However they are worded, all statements below give machine-learned estimates of the named method's results, not calculations or measurements. Some random noise has been added.

Density functional theory with ML-r2SCAN+rVV10 puts the work of adhesion (energy per area to part the interface into relaxed surfaces, leaving the impurity where the energy is lower) for the Au(111)/ZrO2(001) (baddeleyite structure) boundary decorated with 10.6 S atoms per square nanometre (remark: this method failed a lab check: a work of adhesion's change between two substrates) at about 0.2 J/m2.
The ML-r2SCAN result for the segregation energy (final minus initial energy as the dopant leaves the semiconductor interior for the best interface site) of substitutional P on the Si site at the Pt2Ge/Si(001) interface (remark: an idealized interface) is about -1.0 eV.
The binding energy (energy released when two neutral defects form a neutral pair) for the Sc interstitial directly beside Li occupying one Ge site in SiGe (F-43m), according to ML-HSE06, is about 2.8 eV.
Question: For Au(111) deposited over F at a dose of 7.7e14 cm^-2 on Mo-ended A15-type Mo3Si(001) (remark: not checked against measurements), what is the work of separation in ML-r2SCAN? Answer: 0.3 J/m2.
For the impurity-modified work of separation for the NiAl(110)/TiC(110) (rock salt structure) boundary decorated with an amount of H equivalent to 1/2 ML (remark: not checked against measurements), the ML-r2SCAN value is about 1.90 J/m².
Within the ML-r2SCAN+rVV10 approximation, the work of separation (relaxed separated slabs minus the joined interface, per unit area, with the impurity on its preferred side) for the Au(001)-on-MnP-type NiGe(011) interface carrying N at 5.6 atoms per nm² (remark: this method has passed no lab check, and failed one on pairs that react) takes the value about 1.62 J/m2.
Next is the Nb(110)/Ta-ended CuAl2-type Ta2B(001) interface with Cr at an areal density of 12.0 nm^-2 (remark: this method has passed no lab check, and failed one on pairs that react), where ML-r2SCAN+rVV10 puts the relaxed work of adhesion at about 4.9 J/m².
Here the bulk-to-interface transfer energy (dopant energy at the best interface site minus that in the semiconductor) for S on a host lattice site located at the SiGe3(001)/amorphous Ta0.8Zr0.2O2.4 boundary (remark: an idealized interface; a learned potential made the glass) is given by ML-r2SCAN as about -1.49 eV.
With the ML-HSE06 functional, the pair binding strength (energy by which the neutral pair lies below its separate neutral constituents) for Nb at a site normally held by Ga and interstitial Cr side by side in crystalline InGaZnO4, with Ga and Zn ordered in rows works out to 0.3 eV.
The predicted pairwise binding energy for an interstitial Au atom and the Sb-on-Si substitution in adjacent positions in the SiO2 (P3221) lattice (remark: all defects neutral), using ML-HSE06, is 4.49 eV.
In ML-r2SCAN+rVV10, the relaxed separation energy per unit area associated with the La(111)-on-Ti-ended aluminium diboride-type TiB2(0001) interface carrying a sheet density of 7.4e14 H atoms per cm² (remark: this method has passed no lab check, and failed one on pairs that react) is 2.1 J/m2.
Going by ML-r2SCAN+rVV10, the relaxed work of separation for Ni(001) in contact with TiO2-ended cubic perovskite-type BaTiO3(001) across an interface containing 11.3 atoms/nm² of C (remark: this method failed a lab check: a work of adhesion's change between two substrates) should be about 1.1 J/m2.
When a film of Mg(0001) on V-ended A15-type V3Si(001) with O at 3.7 atoms per nm² at the interface (remark: this method has passed no lab check, and failed one on pairs that react) is treated with ML-r2SCAN+rVV10, the film-substrate work of separation (including relaxation, with the impurity remaining on the surface where it is more stable) is 1.6 J/m².
Turning to an overlayer of Pt(111) on lithium niobate-type LiNbO3(11-20) with F at 0.17 monolayer coverage at the buried interface (remark: not checked against measurements), the ML-r2SCAN film-substrate work of separation (including relaxation, with the impurity remaining on the surface where it is more stable) amounts to 0.8 J/m².
We consider a complex of an extra Cr atom on the monolayer and one As atom in place of a host Mo atom at nearest-neighbour separation in monolayer MoSe2 (remark: all defects neutral), for which the ML-HSE06 pairwise binding energy is about 3.5 eV.
ML-r2SCAN puts the segregation energy for the amorphous Y2O3/Si(001) interface with the W interstitial (remark: an idealized interface; a learned potential made the glass) at 0.0 eV.
